Estimates, from a fitted model

compound | ML-estimated highest phonon frequency [cm⁻¹]
Be(AlH₄)₂ is 2287
As₂BaO₄ is 813
KLiC2 is 2059
Re₂Bi₄O₁₃ is 931
CaIr6 is 239
AgCNTe is 2227
Na₃NbSe₄ is 299
Ba₂CoSe₆W is 281
NaSiNO (I4/mcm) is 1089
In0.6Lu1.4O3 is 636
Hg₀.₇₈Fe₀.₂₂O is 641
Ir₂₅Pd₂₁ is 211
Eu₃Co₂As₅Ag₃ is 239
NbCoPPdO₇ is 1100
Rb₂PtI₄ is 182
ErCr₃(BO₃)₄ is 1325
Cu₂NdTaO₆ is 784
Os₄C₁₃Se₂O₁₂ is 1938
B₆Pd is 1100
MnSe₀.₅S₀.₅ is 296
Al0.004Zn0.982Cr2.006S2O2 is 544
Ag2NaSc(ON)6 is 1655
CdCo2O4 is 659
SmRh₂Ge₂ (I4/mmm) is 280